Surrogate-model predictions

We ran estimated hybrid DFT (HSE06) on Nb on Si's site next to a vacancy of Si in ZrSiO4 [I41/amd] and found that its association energy (positive means attraction) for neutral defects is 3.37 eV.
We ran ML-DFT (r2SCAN) on Ca diffusing interstitially in zinc blende CdTe (+2 charge state) and found that its migration barrier is 0.98 eV.
We ran ML-estimated hybrid DFT (HSE06) on P on Hf's site next to Ta on Hf's site in monoclinic HfO2 [P21/c] (remark: shallow levels aren't counted) and found that its trap level Et − Ev (0/−) is 4.73 eV.
We ran estimated hybrid DFT (HSE06) on the N interstitial paired with substitutional Na on the Zn site in B4 ZnO and found that its association energy (positive means attraction) for Na(Zn)^{-} + N(i)^{2+} + h⁺ ⇌ (Na(Zn)–N(i))^{2+} is 1.61 eV.
We ran surrogate DFT (r2SCAN) on Si diffusing interstitially in zinc blende BAs (+2 charge state) and found that its migration barrier is 1.58 eV.
When B on Al's site next to C on Al's site in wurtzite AlN [P63mc] is calculated with estimated hybrid DFT (HSE06) (remark: shallow levels aren't counted), the trap depth Ec − Et (−/3−) is 0.54 eV.
When Mg on Si's site next to Sc on Si's site in α-quartz SiO2 [P3221] is calculated with ML-hybrid DFT (HSE06) (remark: shallow levels aren't counted), the trap level Et − Ev (−/2−) is 4.02 eV.
We ran ML-predicted hybrid DFT (HSE06) on Fe on Mo's site next to interstitial Co in 2H-MoS2 [P63/mmc] and found that its association energy (positive means attraction) for neutral defects is 0.05 eV.
When the Cu interstitial paired with substitutional Y on the In site in c-In2O3 is calculated with ML-hybrid DFT (HSE06), the association energy (positive means attraction) for Y(In)^{0} + Cu(i)^{3+} ⇌ (Y(In)–Cu(i))^{3+} is 0.13 eV.
When substitutional Mg on the Zn site paired with substitutional As on the In site in InGaZnO4 [#10] (ordered alloy) is calculated with surrogate hybrid DFT (HSE06), the association energy (positive means attraction) for As(In)^{0} + Mg(Zn)^{0} ⇌ (As(In)–Mg(Zn))^{0} is 0.09 eV.
We ran ML-hybrid DFT (HSE06) on the F interstitial paired with substitutional As on the In site in zinc blende InP and found that its association energy (positive means attraction) for n-type limit, EF = Ec is 0.34 eV.
We ran estimated hybrid DFT (HSE06) on substitutional W on the Ga site paired with substitutional In on the Ga site in 3C-GaP and found that its association energy (positive means attraction) for In(Ga)^{0} + W(Ga)^{-} ⇌ (In(Ga)–W(Ga))^{-} is 0.05 eV.
We ran ML-hybrid DFT (HSE06) on substitutional Sn on the Y site paired with substitutional N on the O site in C-type Y2O3 (remark: shallow levels aren't counted) and found that its trap depth Ec − Et (4+/3+) is 4.69 eV.
We ran surrogate DFT (r2SCAN) on H diffusing interstitially in rutile TiO2 (-1 charge state) and found that its migration barrier is 0.7 eV.
We ran surrogate hybrid DFT (HSE06) on substitutional Sn on the Si site paired with substitutional Sn on the Si site in sinoite (Si2N2O) (remark: shallow levels aren't counted) and found that its trap level Et − Ev (2−/4−) is 5.83 eV.
When P on C's site next to interstitial H in C [Fd-3m] is calculated with ML-estimated hybrid DFT (HSE06), the association energy (positive means attraction) for P(C)^{+} + H(i)^{+} ⇌ (P(C)–H(i))^{2+} is -1.22 eV.